Approximate values from a learned model for known or invented materials (not simulated directly):

We ran ML-r2SCAN+rVV10 and HSE06 on C5H4RaN2O5 (space group P21) and found that its static relative permittivity is 5.5.
We ran ML-r²SCAN on the (0001) surface plane of NdZrIr (space group No. 162) and found that its surface energy σ is 1.0 J/m^2.